Surrogate-model predictions for known or invented materials.

Within ML-DFT-r2SCAN, the (111) surface of V3MnRu2 (#123) is found to have a surface energy per unit area of 2.72 J/m².

C39H31NO4S (P1) was studied in ML-r2SCAN+rVV10, where its effective mass of holes equals 13.9 m_0.

amorphous Zn54Ga37Ti9 oxide was studied in ML-DFT-r2SCAN (remark: a learned potential made the glass), where its DC dielectric constant equals 13.4.

Within ML-DFT-HSE06, the F self-interstitial (F(i)) in PbS2F10 (#15) (remark: further charges may be stable) is found to have a (0/-1) level relative to the valence band maximum of 2.11 eV.

Within ML-r2SCAN+rVV10 with HSE06 band edges, monolayer h-BN/Ag(110) (remark: this method failed a lab check) is found to have an electron barrier height of 2.31 eV.

Within ML-DFT-r2SCAN, crystalline Rh3HfN4 on a SiO2 substrate (remark: a learned potential made the glass) is found to have an unrelaxed work of adhesion of 0.88 J/m².

monolayer MoSSe (S side down)/Pb(100) was studied in ML-r2SCAN+rVV10 with HSE06 band edges (remark: this method failed a lab check), where its electron barrier height equals 0.27 eV.

Within ML-PBEsol+SOC, LuRh2 (#227) is found to have an intrinsic resistivity at 300 K of 31.1 uOhm cm.

The (10-1) surface of La2IrAl (#11) was studied in ML-r2SCAN+rVV10, where its workfunction equals 2.60 eV.

Within ML-HSE06+SOC, Al0.625Ga0.375As0.875P0.125/In0.6875Ga0.3125As on In0.5Al0.25Ga0.25As0.3125P0.6875(001) (remark: this method failed a lab check) is found to have a conduction-band edge of the second layer above that of the first layer of -0.78 eV.

a MgSe/Hg0.5Zn0.5S0.3125Se0.6875 heterostructure, (001) orientation, at the in-plane lattice constant of InP was studied in ML-HSE06+SOC (remark: this method failed a lab check), where its valence-band edge of the first layer above that of the second layer equals -0.99 eV.

BeSi3B21P3 (#6) was studied in ML-DFT-r2SCAN, where its shear elastic modulus equals 166 GPa.

ThAl15Ga3Cu5 (#141) was studied in ML-DFT-r2SCAN, where its predicted electronic band gap equals 0.00 eV.

Within ML-DFT-r2SCAN, a neutral vacant Ni site (Va(Ni)) in PmNiSi2 (#63) (in the nickel-rich limit) is found to have a formation enthalpy of 2.02 eV.

The (110) surface of Li5AlF8 (#212) was studied in ML-r2SCAN+rVV10, where its ionization potential (IP) equals 8.30 eV.

non-crystalline Si37.3Ba2.5Zr2.5O8.6N49 was studied in ML-DFT-r2SCAN (remark: a learned potential made the glass), where its DC dielectric constant equals 9.6.

Na2PdPtIn (#44) was studied in ML-DFT-r2SCAN, where its plasma frequency equals 5.45 eV.

Within ML-DFT-r2SCAN, Lu7Zr8N16 (#63) is found to have a shear elastic modulus of 149 GPa.

Ba2Sr4ZnHgF16 (#62) was studied in ML-r2SCAN+rVV10 (remark: without LO-TO splitting), where its maximum zone-center phonon frequency (no LO-TO splitting) equals 437 cm-1.

Within ML-DFT-PBEsol, BaNiIr2 (#160) is found to have a shear elastic modulus of 37.7 GPa.

La12Sc3Ti2N10 (#47) was studied in ML-DFT-r2SCAN, where its K0 equals 84 GPa.

Within ML-DFT-HSE06, Ac2GeSeO8 (#82) is found to have a predicted electronic band gap of 4.46 eV.

GaP(110) contacted by ScAu was studied in ML-r2SCAN with HSE06 band edges (remark: this method failed a lab check), where its electron barrier height equals 1.01 eV.

A Cr-for-Te substitution (Cr(Te)) in MgZn2Cd3Te4S2 (#2) was studied in ML-DFT-HSE06 (remark: further charges may be stable), where its (0/-1) level relative to the valence band maximum equals 1.08 eV.

Within ML-DFT-r2SCAN, the (001) surface of SrI2O2 (I41/amd) is found to have an ionization potential (IP) of 5.97 eV.

BaNd2CoS5 (#140) was studied in ML-DFT-HSE06 (remark: 4f levels left out), where its predicted electronic band gap equals 2.07 eV.

Within ML-DFT-HSE06, a Cl-for-O substitution (Cl(O)) in ordered Cd0.5Zn0.5O (#33) (remark: further charges may be stable) is found to have a (+1/0) level relative to the valence band maximum of 1.57 eV.

Within ML-DFT-r2SCAN, Ba7TiAl7As7O9 (#186) is found to have a CBM effective mass of 1.63 m_0.

Within ML-DFT-HSE06, non-crystalline Si24.4La6.2Ti3.8O65.6 (remark: a learned potential made the glass) is found to have a predicted electronic gap counting tail states of 4.96 eV.

Within ML-r2SCAN+rVV10 with HSE06 band edges, stannite-type Ag2ZnSnS4(001) grown on orthorhombic perovskite NaMgF3(001) is found to have a valence-band edge of the film above that of the substrate of 5.02 eV.

hexagonal TiSe(10-10) on cubic RuAl(110) was studied in ML-r2SCAN+rVV10 (remark: this method failed a lab check), where its work per unit area to separate the interface into two free surfaces equals 2.55 J/m².

monolayer HfS2/In(001) was studied in ML-r2SCAN+rVV10 with HSE06 band edges (remark: this method failed a lab check), where its electron barrier height equals 0.27 eV.